Read every value below as a machine-learned estimate of what the stated method would give, not as a calculation or measurement. Some random noise has been added.

In the estimated HSE06 hybrid DFT description of the C_O-Ga_In associate in cubic indium sesquioxide, the Eb (neutral defects, > 0 is attractive) is 0.41 eV.
The entry for Mn on Mg's site next to interstitial Cu in MgO (Fm-3m) records the estimated HSE06 hybrid DFT association energy for neutral pair from neutral constituents (> 0 is attractive) as 1.0 eV.
Entry for a complex of a Ce vacancy and an interstitial Zr atom in fluorite CeO$_{2}$: estimated HSE06 hybrid DFT E$_{b}$ for neutral pair from neutral constituents (energy released on pairing) = 9.12 eV.
The estimated HSE06 hybrid DFT functional places the association energy for neutral pair from neutral constituents (energy cost of separating the pair) for Mg on B's site next to interstitial N in BN (F-43m) at 1.4 eV.
Property: pair binding energy for neutral defects (positive means attraction); system: the Pt–Ta complex (Pt_Ga–Taᵢ) in beta-Ga₂O₃ (C2/m, monoclinic); estimated HSE06 hybrid DFT value: about 2.8 eV.
